Estimated by a model fitted to DFT

Compound; Symmetry; System; Theory; Result
cubic diamond (C); -; complex of an interstitial Cl atom and Ge at a site normally held by C at nearest-neighbour separation; surrogate HSE06; E_B (neutral) 0.13 eV
h-BN; P63/mmc; S substituting for N and the Fe_i defect on neighbouring sites; ML-predicted HSE06; equilibrium binding energy at the valence band's top -2.06 eV
zinc-blende ZnS; F-43m; Cd atom occupying a Zn site paired with an O atom at an interstitial site; surrogate HSE06; binding energy at E_F = the conduction band's bottom 0.12 eV
monoclinic ZrO2; P21/c; N_O-Fe_i pair; surrogate HSE06; association energy for N_O(-1) + Fe_i(+3) → N_O–Fe_i(+2) 1.56 eV
silicon; -; Pd_Si-Zn_Si pair; ML-HSE06; binding energy (positive if they attract) (Pd_Si(0) + Zn_Si(-1) → Pd_Si–Zn_Si(-1)) 1.36 eV
rutile SnO2; P42/mnm; Re at a site normally held by Sn and Be on the Sn sublattice on neighbouring sites; estimated HSE06; binding energy of the 0 complex 2.09 eV
bulk 2H-WS2; -; Se substituting for S next to Ge substituting for W; surrogate HSE06; binding energy of the complex formed via Ge_W(-2) + Se_S(0) → Ge_W–Se_S(-2) -0.06 eV
3C-SiC; F-43m; Ag on Si's site next to interstitial Na; estimated HSE06; neutral binding energy 2.37 eV
monoclinic HfO2; -; H_i defect adjacent to an interstitial Co atom; ML-predicted HSE06; pair binding energy at total charge +3 -0.35 eV
wurtzite BeO; P63mc; N on O's site next to interstitial Co; estimated HSE06; charge-conserving binding energy for N_O(-1) + Co_i(+1) → N_O–Co_i(0) 1.48 eV
α-quartz SiO2; -; single Sb atom replacing Si immediately neighbouring substitutional As on the Si site; ML-HSE06; binding energy at E_F = the valence band's top -0.92 eV
β-Si3N4; -; Al atom occupying a Si site next to an Al atom occupying a Si site; estimated HSE06; neutral-state association energy 0.31 eV
hexagonal La2O3; P-3m1; complex of B replacing a La atom and Nb at a La site; ML-estimated HSE06; binding energy at E_F = mid-gap 0.71 eV
zinc blende Si0.5Ge0.5; -; substitutional vanadium on the Ge site neighboring substitutional Pd on the Ge site, an ordered alloy; ML-estimated HSE06; binding energy Eb (Pd_Ge′ + vanadium_Ge• -> (Pd_Ge-vanadium_Ge)×, positive = bound) 0.45 eV
rhombohedral perovskite LaAlO3; -; F on O's site next to Re on Al's site; ML-estimated HSE06; energy gain upon F_O(+1) + Re_Al(-1) + e⁻ → F_O–Re_Al(-1) 0.48 eV
zinc-blende GaAs; F-43m; Al on Ga's site next to F on As's site; ML-HSE06; pair binding energy (Al_Ga(0) + F_As(0) → Al_Ga–F_As(0)) 0.57 eV